Estimates for ideal, clean interfaces

| compound | method | remark | ideal work of separation [J m⁻²] |
|---|---|---|---|
| monoclinic Ti$_8$Se$_3$(001)/rhombohedral SrCN$_2$(01$\bar{1}$2) | ML-r2SCAN+rVV10 | this method failed a lab check: work of separation | 1.08 |
| cubic Rb$_2$TeCl$_6$(110)/cubic GaSb(110) | ML-r2SCAN+rVV10 | - | 0.6 |